## InAs/CdSe0.9375Te0.0625 on InP(001)
ML-HSE06 with spin–orbit coupling results
remark: this method failed a lab check
conduction-band offset (CdSe0.9375Te0.0625 minus InAs): 0.19 eV

## Al0.5Ga0.5As/Al0.75Ga0.25As0.6875P0.3125 on In0.125Ga0.875As(001)
ML-HSE06 with spin–orbit coupling results
remark: this method failed a lab check
conduction-band offset (Al0.75Ga0.25As0.6875P0.3125 minus Al0.5Ga0.5As): -0.29 eV

## In0.375Al0.1875Ga0.4375As/In0.4375Al0.5625As on In0.75Al0.25As(001)
ML-HSE06 with spin–orbit coupling results
remark: this method failed a lab check
conduction-band offset (In0.4375Al0.5625As minus In0.375Al0.1875Ga0.4375As): 0.38 eV

## interface of Al0.875Ga0.125As0.0625Sb0.9375 with Ga0.125Al0.875Sb, coherently strained to (001)-oriented GaSb
ML-HSE06 with spin–orbit coupling results
remark: this method failed a lab check
conduction-band offset (Al0.875Ga0.125Sb minus Al0.875Ga0.125As0.0625Sb0.9375): 0.00 eV

## interface of InAs with Cd0.5625Hg0.4375Se, coherently strained to (001)-oriented InP
ML-HSE06 with spin–orbit coupling results
remark: this method failed a lab check
conduction-band offset (Hg0.4375Cd0.5625Se minus InAs): -0.27 eV

## interface of AlP0.5As0.5 with In0.125Al0.0625Ga0.8125As0.1875P0.8125, coherently strained to (001)-oriented GaAs
ML-HSE06 with spin–orbit coupling results
remark: this method failed a lab check
conduction-band offset (In0.125Al0.0625Ga0.8125As0.1875P0.8125 minus AlAs0.5P0.5): 0.33 eV

## interface of Cd0.5Zn0.5Se with Zn0.6875Hg0.3125S, coherently strained to (001)-oriented InP
ML-HSE06 with spin–orbit coupling results
remark: this method failed a lab check
conduction-band offset (Hg0.3125Zn0.6875S minus Zn0.5Cd0.5Se): -0.16 eV

## interface of Ga0.625In0.375As with Ga0.1875Al0.8125Sb, coherently strained to (001)-oriented In0.375Ga0.625As
ML-HSE06 with spin–orbit coupling results
remark: this method failed a lab check
conduction-band offset (Al0.8125Ga0.1875Sb minus In0.375Ga0.625As): 0.70 eV

## interface of Mg0.1875Cd0.8125Te with Zn0.125Cd0.875Se0.25Te0.75, coherently strained to (001)-oriented CdTe
ML-HSE06 with spin–orbit coupling results
remark: this method failed a lab check
conduction-band offset (Zn0.125Cd0.875Se0.25Te0.75 minus Cd0.8125Mg0.1875Te): -0.37 eV

## interface of Ga0.6875In0.3125As with In0.5Al0.25Ga0.25P, coherently strained to (110)-oriented GaAs
ML-HSE06 with spin–orbit coupling results
remark: this method failed a lab check
conduction-band offset (In0.5Al0.25Ga0.25P minus In0.3125Ga0.6875As): 0.52 eV

## interface of InSb0.125As0.875 with Hg0.6875Cd0.3125S0.6875Te0.3125, coherently strained to (001)-oriented InP
ML-HSE06 with spin–orbit coupling results
remark: this method failed a lab check
conduction-band offset (Hg0.6875Cd0.3125S0.6875Te0.3125 minus InAs0.875Sb0.125): -0.29 eV

## interface of Ga0.75Al0.25N with In0.375Al0.1875Ga0.4375N, coherently strained to (0001)-oriented ZnO
ML-HSE06 with spin–orbit coupling results
remark: this method failed a lab check
conduction-band offset (In0.375Al0.1875Ga0.4375N minus Al0.25Ga0.75N): -0.94 eV

## ZnSe/Zn0.625Cd0.375S0.8125Se0.1875 on InP(001)
ML-HSE06 with spin–orbit coupling results
remark: this method failed a lab check
conduction-band offset (Zn0.625Cd0.375S0.8125Se0.1875 minus ZnSe): -0.20 eV

## interface of Cd0.4375Zn0.5625Se with Cd0.5625Mg0.4375S0.1875Se0.8125, coherently strained to (001)-oriented InP
ML-HSE06 with spin–orbit coupling results
remark: this method failed a lab check
conduction-band offset (Cd0.5625Mg0.4375S0.1875Se0.8125 minus Zn0.5625Cd0.4375Se): 0.13 eV

## interface of Ga0.875In0.125As with Al0.625Ga0.375As0.1875Sb0.8125, coherently strained to (001)-oriented InP
ML-HSE06 with spin–orbit coupling results
remark: this method failed a lab check
conduction-band offset (Al0.625Ga0.375As0.1875Sb0.8125 minus In0.125Ga0.875As): 0.82 eV

## CdS0.375Se0.5625Te0.0625/Ge on InP(001)
ML-HSE06 with spin–orbit coupling results
remark: this method failed a lab check
conduction-band offset (Ge minus CdS0.375Se0.5625Te0.0625): 0.15 eV